{"compound": "Pb3Bi2Te2S4", "space_group": "R-3m", "method": "ML-r2SCAN+rVV10", "effective hole mass [m₀]": 0.31}
{"compound": "triclinic Na₈TaNb₇Te₁₆O₈", "space_group": "P1̄", "system": "Naᵢ migration, ion charge: 1, path: the easiest", "method": "ML-HSE06 on a learned potential's paths", "migration barrier [eV]": 0.3}
{"compound": "monoclinic CsRb₃Ba₂Pb₂", "space_group": "Pm", "method": "ML-DFT (r2SCAN)", "electron effective mass [m₀]": 0.25}
{"compound": "single-layer SnO in contact with Al(110)", "method": "ML-r2SCAN+rVV10 with HSE06 band edges", "remark": "this method failed a lab check", "Schottky barrier Φ_n [eV]": 1.6}
{"compound": "tetragonal SrS₃", "space_group": "P4̄2₁m", "system": "(001) surface", "method": "ML-DFT (r2SCAN)", "E_surf [J m-2]": 0.4}
{"compound": "film of monoclinic Ba₂ZnO₃(010) on cubic LiZn(100)", "method": "ML-r2SCAN+rVV10", "remark": "this method failed a lab check", "work of separation [J m-2]": 0.9}
{"compound": "perovskite YScO₃(110) covered by tetragonal Sn(110)", "method": "ML-r2SCAN+rVV10 with HSE06 band edges", "remark": "this method failed a lab check", "Schottky barrier Φ_n [eV]": 2.9}
{"compound": "Fm-3m BaF2(110) on R-3m Sb2Te2Se(0001)", "method": "ML-r2SCAN+rVV10", "remark": "this method failed a lab check", "work of separation [J m-2]": 0.2}